ML estimates for materials that may not exist (not calculations):

Crystal & Space group & System & Functional & Remark & Result \\
\hline
Ir$_3$NiY$_4$ & #123 & - & ML-DFT (r2SCAN) & - & logarithmic volume derivative of the magnetic moment 5.86 \\
AgIr5 & P1 & - & ML-DFT (r2SCAN) & - & imaginary dielectric function ε$_2$ (interband only) at 5 eV 6.34 \\
Bi2AsP3Au4 & P-1 & - & ML-DFT (r2SCAN) & - & dip position in the reflection spectrum 528 nm \\
K3PaTa2O9 & P-3m1 & - & ML-r2SCAN shifted to the HSE06 gap & - & E$_{onset}$ (direct absorption, α = 10/μm) 5.19 eV \\
Co$_5$Ge$_2$ & #166 & - & ML-DFT (r2SCAN) & - & optical reflectivity R at 450 nm 48.4 % \\
hexagonal KCeF$_{8}$ & P6$_{3}$22, #182 & - & ML-DFT (r2SCAN) & - & m$_h$* (ab plane) 12.6 m_0 \\
AlCs$_2$F$_6$Li & #164 & - & ML-DFT (r2SCAN) & - & ionic dielectric constant 4.7 \\
amorphous Si40Nb32In28 oxide & - & - & ML-r2SCAN with HSE06's shift & a learned potential made the glass; this method failed a lab check & refractive index at a wavelength of 633 nm 1.842 \\
NOZn$_4$ & #15 & - & ML-DFT (r2SCAN) & - & stiffness matrix element C$_{44}$ 25.4 GPa \\
AuSbY & #129 & - & ML-DFT (r2SCAN) & - & imaginary dielectric function ε$_2$ (interband only) at 1.25 eV 19.6 \\
Cu$_2$RuTi$_2$ & #139 & - & ML-DFT (r2SCAN) & - & calculated density 7.88 g/cm3 \\
GaAuF6 & R-3 & (11-20) surface & ML-r2SCAN+U & - & estimated electronic band gap of the surface 1.43 eV \\